# A fitted model's guesses for real and hypothetical materials

We ran ML-r2SCAN meta-GGA on amorphous Al$_{2}$O$_{3}$ with a crystalline MgN metal gate (remark: a learned potential made the glass; this method failed a lab check) and found that its effective workfunction Φ$_{eff}$ is 3.55 eV.
When Tc on amorphous Al2O3 with 7 O/nm² between them is calculated with ML-r2SCAN meta-GGA (remark: a learned potential made the glass; this method failed a lab check), the effective workfunction Φ$_{eff}$ is 5.36 eV.
We ran ML-r2SCAN meta-GGA on amorphous ZrO$_{2}$ with a crystalline Ta$_{3}$VN$_{4}$ metal gate, with 4.5 interfacial O atoms per nm² (remark: a learned potential made the glass; this method failed a lab check) and found that its effective workfunction Φ$_{eff}$ is 4.50 eV.
When amorphous SiO$_{2}$ with a GaZn metal gate is calculated with ML-r2SCAN meta-GGA (remark: a learned potential made the glass; this method failed a lab check), the effective workfunction Φ$_{eff}$ is 4.15 eV.